Neural-network predictions

1. Ta2C on Si(111), with segregated Sb: ML-r²SCAN with HSE06 band edges (remark: this method failed a lab check) n-type SBH 0.29 eV
2. Zr2TaMn8Nb (space group F-43m, No. 216): ML-r2SCAN ω_p 1.82 eV
3. Cd3ZnSe4 (space group P-43m, No. 215), Li replacing Zn, under the most favorable growth conditions for the defect: ML-r²SCAN+rVV10 with HSE06 band edges (remark: further charges may be stable) formation energy (E_F = E_g/2) 0.23 eV
4. V6Co5 (space group C2/m): ML-r2SCAN resistivity ρ at 300 K 75 uOhm cm
5. a-SiO2/a-HfO2 (oxide layer: 50% Cs + 50% Zr, 10.9×10¹⁴ cations/cm²): ML-r2SCAN (remark: a learned potential made the glass; this method failed a lab check; the HfO2 is largely crystalline) V_th shift -1.140 V
6. Se22H20I2O18U2 (space group P-1, No. 2): ML-HSE06 predicted bandgap energy 2.03 eV
7. In0.1875Ga0.8125As0.1875Sb0.8125/Zn0.6875Mg0.3125Se on GaAs(001): ML-HSE06+SOC (remark: this method failed a lab check) CBO (Zn0.6875Mg0.3125Se − In0.1875Ga0.8125As0.1875Sb0.8125) 0.12 eV
8. Pb3GeO5 (space group P2_1, No. 4), Zn replacing Ge: ML-r²SCAN with HSE06 band edges (remark: further charges may be stable) ε(0/1−) − E_v 0.60 eV
9. Ti3Rh4P (space group R-3m, No. 166): ML-r2SCAN ΔE_f -0.84 eV atom⁻¹
10. CdTe(110)–PtPb4 interface: ML-r2SCAN specific interface energy γ_i 0.40 J/m2
11. C8H12Cl2Br2O2 (space group P-1, No. 2): ML-HSE06 predicted bandgap energy 5.29 eV
12. Mg4RhCu (space group P6_222, No. 180): ML-r2SCAN ΔE_f -0.24 eV atom⁻¹
13. RuIn3 (space group P4_2/mnm, No. 136), temperature: 300 K: ML-r2SCAN κ_L (isotopically pure) 4.1 W/mK
14. In4Fe7CoPt5 (space group P-1, No. 2): ML-r2SCAN bulk elastic modulus 157 GPa
15. Pt2ClS (space group Cm), neutral S vacancy, S-rich: ML-r²SCAN+rVV10 E_form 2.81 eV
16. PbMg(TeO3)2 (space group P212121): ML-r2SCAN conduction-band effective mass 1.30 m_0
17. amorphous La2O3/GaSb stack: ML-r²SCAN with hybrid band edges (remark: a learned potential made the glass; this method failed a lab check) ΔE_c (barrier for electrons) 2.26 eV
18. AgPt2S4 (space group P2/m, No. 10): ML-r2SCAN average linear thermal expansion coefficient at 300 K 7.9 10⁻⁶/K
19. Lu2Se2S (space group R-3m), interstitial Se: ML-r²SCAN with HSE06 band edges (remark: further charges may be stable) ε(0/1−) − E_v 1.74 eV
20. MnCuO3 (space group P-1): ML-HSE06 high-frequency dielectric constant ε_∞ 6.74
21. V2Mn3Al3(103) surface (space group Immm, No. 71): ML-RPBE ΔE_CO* (RPBE) -1.75 eV
22. Pm-3m LaPd3(100) on Fd-3m Si(111): ML-r²SCAN+rVV10 (remark: this method failed a lab check) interfacial work of separation 3.65 J/m2
23. amorphous Si0.54Y0.46Ox: an ML model of a learned potential mass density 3.70 g cm⁻³
24. Zn0.625Cd0.375Se0.3125Te0.6875/In0.9375Al0.0625As0.5P0.5 on InP(001): ML-HSE06+SOC (remark: this method failed a lab check) CBO (In0.9375Al0.0625As0.5P0.5 − Zn0.625Cd0.375Se0.3125Te0.6875) -0.61 eV